Output of a DFT surrogate for real and hypothetical materials:

According to ML-DFT (r2SCAN), Y7Ir6 (P4/mmm, No. 123) has a predicted energy gap of 0.00 eV.
At the ML-DFT (r2SCAN) level, BiOF (bismuth oxyfluoride) (Pbcm, No. 57) shows a predicted energy gap of 3.72 eV.
According to ML-r2SCAN+U+rVV10, Y2CuO4 (I4/mmm, No. 139) has a predicted energy gap of 0.91 eV.
At the ML-r2SCAN+rVV10 level, Li3Ni2In3 (R3m, No. 160) shows a predicted energy gap of 0.00 eV.
At the ML-DFT (r2SCAN) level, LaNi4 (I4/mmm, No. 139) shows a predicted energy gap of 0.00 eV.
At the ML-DFT (r2SCAN) level, YAg2Si2 (I4/mmm, No. 139) shows a predicted energy gap of 0.00 eV.
At the ML-DFT (r2SCAN) level, Ag5Co4Ga5CrTe15 (Amm2) shows a predicted energy gap of 0.00 eV.
At the ML-DFT (r2SCAN) level, Sc5VSb2 (I4/mcm, No. 140) shows a predicted energy gap of 0.00 eV.
At the ML-DFT (r2SCAN) level, HfTi32Ga8W3 (C2/m, No. 12) shows a predicted energy gap of 0.00 eV.
At the ML-DFT (r2SCAN) level, Na2PbS2 (C2/c, No. 15) shows a predicted energy gap of 2.12 eV.
According to ML-DFT (r2SCAN), Sr3TeO6 (R-3) has a predicted energy gap of 3.70 eV.
According to ML-DFT (r2SCAN), SrGa2P2 (R-3m, No. 166) has a predicted energy gap of 0.20 eV.